Neural-network predictions for real and hypothetical materials.

Ca₆HfO₈ in Fm3̄m by ML-r²SCAN => εs 12.4